formula; space group; functional; result
SnCuP; P-62m, no. 189; ML-r2SCAN meta-GGA; single-crystal elastic constant C11 136 GPa
IrGa2GeO6; R3, no. 146; ML-r2SCAN+U; mean vibrational frequency 375 cm⁻¹